ML-RPBE gives the (011) surface plane of Zn10Ir4Rh6W5 (space group Immm, No. 71) an adsorption energy of CH3 by RPBE of 0.48 eV. ML-DFT-r2SCAN predicts that the (110) surface of PrPd2In (space group Fm-3m) has an adsorption energy of H by r2SCAN of -0.49 eV. ML-DFT-r2SCAN predicts that the (001) surface plane of Ni7Au4Cd (space group P-1, No. 2) has an adsorption energy of O by r2SCAN of 2.39 eV. ML-RPBE predicts that the (101) surface plane of Mn2ZnAu4Sb (space group I4/mmm, No. 139) has an adsorption energy of O by RPBE of 0.69 eV. ML-DFT-r2SCAN gives the (110) surface plane of Ba2Ag3In5 (space group Ibam, No. 72) an adsorption energy of F by r2SCAN of -1.82 eV. an ML model of the study of adsorption in HSE06 (starting from r2SCAN's structures) predicts that the (0001) surface of CaRhAl (space group P-62m) has an adsorption energy of S by HSE06 of -2.56 eV. ML-RPBE predicts that the (001) surface plane of Hf2Ta2N (space group P4/mmm, No. 123) has an adsorption energy of N by RPBE of -1.48 eV. ML-DFT-r2SCAN gives the (001) surface plane of TiAu4Zn (space group C2/m, No. 12) an adsorption energy of O by r2SCAN of 1.35 eV. ML-RPBE gives the (102) surface plane of TbRu2P2 (space group P4/nmm, No. 129) an adsorption energy of CO by RPBE of -1.84 eV. ML-RPBE gives the (001) surface plane of Ni3Ge (space group Pmmn, No. 59) an adsorption energy of OH by RPBE of 0.29 eV. ML-RPBE gives the (10-10) surface plane of DyTaB4 (space group P6/mmm, No. 191) an adsorption energy of N by RPBE of -1.35 eV. an ML model of the study of adsorption in HSE06 (starting from r2SCAN's structures) gives the (10-12) surface plane of WH2 (space group P63/mmc, No. 194) an adsorption energy of O by HSE06 of -0.60 eV. ML-RPBE gives the (20-1) surface plane of Y6CN2 (space group C2/m, No. 12) an adsorption energy of C by RPBE of 1.84 eV. ML-RPBE predicts that the (010) surface plane of PtPd3 (space group Pnma, No. 62) has an adsorption energy of S by RPBE of -1.48 eV. ML-RPBE gives the (001) surface plane of FeIrAs6 (space group C2/m, No. 12) an adsorption energy of OH by RPBE of 0.10 eV. an ML model of the study of adsorption in HSE06 (starting from r2SCAN's structures) gives the (001) surface plane of BaCdB2O5 (space group C2, No. 5) an adsorption energy of H by HSE06 of 1.11 eV.